Estimates, from a fitted model

# ML-estimated modulus of compression [GPa]; ML-estimated volume per atom [Å³/atom]
In0.95Ga0.05F3 (Pnma) | 20 14.2
Si$_{0.25}$C$_{0.75}$N$_2$ | 38 14.0
europium monosilicide (EuSi) | 54 25
Sm$_{1.86}$Bi$_{0.14}$Ir$_2$O$_7$ | 200 12.4
CuPtRh$_6$ | 240 13.7
Rb2Fe2H8C4Cl2O13 | 31 12.7
MgZrSb2Pd2 (I-42d) | 100 20
Sr$_3$NbFe$_3$Ge$_2$O$_{14}$ | 100 13.6
CaPd$_3$B$_{0.4416}$Cu$_{0.0384}$ | 130 15.8
Mo$_3$Ge$_{5.79}$Al$_{1.21}$ | 160 15.5
Mg$_3$Zn$_6$Fe$_6$P$_4$O$_{28}$ | 130 11.1
Mn$_3$O | 120 11.9
DyCr$_2$GaCo$_2$O$_9$ | 180 10.7
ZrCo$_{0.1}$N$_{0.9}$ | 220 12.5
Hf3AlC | 140 17.3
PO$_2$ | 25 13.5
Ti$_2$AlC$_{0.2}$N$_{0.8}$ | 170 13.1
Zn$_{0.2}$Mn$_{0.8}$Se (F$\bar{4}$3m, No. 216) | 51 24
K$_2$Ge$_2$O$_3$ (R$\bar{3}$m, No. 166) | 31 19.2
LaRuMg$_2$ | 61 22
Ca$_{10}$(VO$_4$)$_6$(OH)$_2$ | 75 13.5
NbZrInC | 160 16.6
Ca$_{0.86}$Mn$_{0.14}$Cr$_2$O$_4$ | 190 10.4
CuHoSn | 79 21